| compound | functional | remark | work of separation [J/m²] |
|---|---|---|---|
| R3m nickel(II) sulfide (11-20)/Pmmn Cu3Sn(001) interface | ML-r2SCAN+rVV10 | this method failed a lab check | 1.38 |
| Fm-3m Pt(100) on F-43m InSb(110) | ML-r2SCAN+rVV10 | this method failed a lab check | 2.87 |